Estimates for ideal, clean interfaces

P4/mmm TiAl(101) on Pnma Co2Si(101)
functional: ML-r2SCAN+rVV10
work of separation: 4.6 J/m^2

HgIn(10-14)/YSe(100)
functional: ML-r2SCAN+rVV10
work of separation: 1.16 J/m^2

P4mm PbTiO3(100) on C2/m Y2Si2O7(010)
functional: ML-r2SCAN+rVV10
work of separation: 1.99 J/m^2

P6422 TaSi2(10-11) on Fm-3m Rh(111)
functional: ML-r2SCAN+rVV10
work of separation: 4.79 J/m^2

Pm-3m HoRh(111) on F-43m CuI(111)B
functional: ML-r2SCAN+rVV10
remark: this method failed a lab check: work of separation
work of separation: 1.62 J/m^2

BaNb$_7$O$_9$(001)/Ti$_5$Si$_4$(001)
functional: ML-r2SCAN+rVV10
work of separation: 1.92 J/m^2

Be(0001)/ZnF$_2$(110)
functional: ML-r2SCAN+rVV10
remark: this method failed a lab check: work of separation
work of separation: 0.8 J/m^2

YNi$_2$(111)/NbAu$_2$(11-20)
functional: ML-r2SCAN+rVV10
work of separation: 3.58 J/m^2

PtF$_4$(100)/Ba$_3$V$_2$O$_8$(0001)
functional: ML-r2SCAN+rVV10
work of separation: 0.83 J/m^2

P42/nmc ZrO2(100) on I41/a SrZnF4(001)
functional: ML-r2SCAN+rVV10
work of separation: 1.4 J/m^2

Pt$_2$Si(112)/cubic GeTe(111)
functional: ML-r2SCAN+rVV10
remark: this method failed a lab check: work of separation
work of separation: 1.31 J/m^2

Tc(0001)/VB$_2$(10-11)
functional: ML-r2SCAN+rVV10
work of separation: 4.42 J/m^2

Li(110)/Pb$_3$O$_4$(100)
functional: ML-r2SCAN+rVV10
remark: this method failed a lab check: work of separation
work of separation: 4.06 J/m^2

ScB$_{12}$(100)/CaMnO$_3$(010)
functional: ML-r2SCAN+rVV10
remark: this method failed a lab check: work of separation
work of separation: 3.32 J/m^2

TiNiSn(110)/SrZrN$_2$(10-14)
functional: ML-r2SCAN+rVV10
work of separation: 1.6 J/m^2

MnIr(110)/CoSi$_2$(110)
functional: ML-r2SCAN+rVV10
work of separation: 4.54 J/m^2